ML-r²SCAN+rVV10 gives 78.6HfO2–19.4ZrO2–2La2O3 glass (mol%) (remark: a learned potential made the glass) a Young's modulus of 144 GPa.